Approximate values: calculated results with some random noise added.

Approximate r2SCAN with HSE06 band edges electron barrier for a Ti$_5$Si$_3$/Si(111) Schottky junction, with Al segregation (remark: this method failed its lab check): about 0.52 eV.
Checked the approximate r2SCAN+rVV10 with HSE06 band edges electron barrier for Nb$_3$Al$_2$C(110) [P4$_1$32] on top of InP(110) [F-43m] (remark: this method failed a lab check: a barrier's change between two metals on one substrate) and got about 0.5 eV.
Based on approximate r2SCAN with HSE06 band edges, the electron barrier for a NbN/β-Ga$_2$O$_3$(100) Schottky junction (remark: this method failed its lab check) is estimated at -0.39 eV.
For ScIr2 on AlSb(001) (remark: this method failed its lab check), we find the approximate r2SCAN with HSE06 band edges electron barrier to be about 0.73 eV.
For a Fe$_2$CuGe$_2$/3C-SiC(100) Schottky junction (remark: this method failed its lab check), the electron barrier at the approximate r2SCAN with HSE06 band edges level of theory is about 0.06 eV.
With the approximate r2SCAN with HSE06 band edges functional, the electron barrier for a Mo$_3$S$_4$/4H-SiC(000-1) Schottky junction (remark: this method failed its lab check) works out to about 2.09 eV.
In approximate r2SCAN with HSE06 band edges, the electron barrier associated with a Rh/diamond(111) Schottky junction (remark: this method failed its lab check) is 4.07 eV.
The electron barrier obtained with approximate r2SCAN with hybrid band edges for the monolayer MoS$_2$/a-Hf$_{0.6}$Nb$_{0.4}$O$_{2.2}$ interface (remark: a learned potential made the glass; this method failed its lab check) is about 0.7 eV.
With approximate r2SCAN with HSE06 band edges, the electron barrier for a Ti$_2$Ga/SiGe(100) Schottky junction (remark: this method failed its lab check) is about 0.5 eV.
What does approximate r2SCAN with HSE06 band edges give for the electron barrier of a Ta$_2$Ni/diamond(100) Schottky junction (remark: this method failed its lab check)? about 4.1 eV.
The approximate r2SCAN+rVV10 with HSE06 band edges result for the electron barrier of Ti(10-10) [P6$_3$/mmc] on top of GeSe(100) [Pnma] (remark: this method failed a lab check: a barrier's change between two metals on one substrate) is about 0.60 eV.
Our approximate r2SCAN with HSE06 band edges estimate of the electron barrier for a Tb/InGaP$_2$(001) Schottky junction (remark: this method failed a lab check: a barrier's change between two contacts on one III–V crystal; this method failed a lab check: a barrier's change between two nitrides or other such compounds on Si or Ge; 4f levels left out) is about 0.81 eV.
System: a Mg$_2$Au/SiGe(110) Schottky junction (remark: this method failed its lab check); functional: approximate r2SCAN with HSE06 band edges; electron barrier: about 1.06 eV.
